{"compound": "LaYCu2O2Se2", "space_group": "No. 99", "method": "ML-DFT-r2SCAN", "static k value": 21}
{"compound": "Eu5Ti3S12", "space_group": "No. 123", "system": "one europium and one titanium atom with their lattice sites swapped, charge: 0", "method": "ML-DFT-r2SCAN", "formation energy of a pair of neighbouring anti-site defects [eV]": 1.9}
{"compound": "a-S24Sb6Si33Te37", "method": "ML-r²SCAN+rVV10", "remark": "a learned potential made the glass", "mass density (ρ) [g/cm3]": 3.6}
{"compound": "Mo5Pt4", "space_group": "I4/mmm", "system": "(110) surface", "method": "ML-DFT-r2SCAN", "work function φ [eV]": 4.8}
{"compound": "Sn2Ta2O7", "space_group": "No. 15", "method": "ML-r²SCAN+rVV10", "predicted band-gap energy [eV]": 2.3}
{"compound": "RbTmS2 (10-11) (R-3m)/CuGaSe2 (101) (I-42d) interface", "method": "ML-r²SCAN+rVV10", "remark": "this method failed a lab check", "work of separation [J m-2]": 0.5}
{"compound": "Li in the Ir matrix (T = 700 K)", "method": "ML-DFT-r2SCAN", "ΔG_seg at grain boundaries [eV]": -0.4}
{"compound": "Ag (001)/WC-terminated W2C (110) interface", "method": "ML-r²SCAN+rVV10", "remark": "this method failed a lab check", "work of separation [J m-2]": 2.4}